La4Y2Te9 in Ama2, No. 40 by ML-r2SCAN => largest thickness coupling k2 1.14 %
Rb2S2 in P-62m, No. 189 by ML-r2SCAN+rVV10 and r2SCAN => largest thickness coupling k2 0.21 %
AsGeNbO6 in P42nm, No. 102 by ML-r2SCAN => largest thickness coupling k2 1.72 %
Sb2O3 in P31c by ML-r2SCAN => largest thickness coupling k2 7.29 %
cinnabar-type HgO by ML-r2SCAN+rVV10 and r2SCAN => largest thickness coupling k2 0.07 %
ordered Sc0.125Ga0.875N in Cm, No. 8 by ML-r2SCAN => largest thickness coupling k2 2.06 %
Al7Te10 in R32, No. 155 by ML-r2SCAN+rVV10 and r2SCAN => largest thickness coupling k2 0.07 %
Ga(H2AsO4)3 in R3c, No. 161 by ML-r2SCAN => largest thickness coupling k2 3.47 %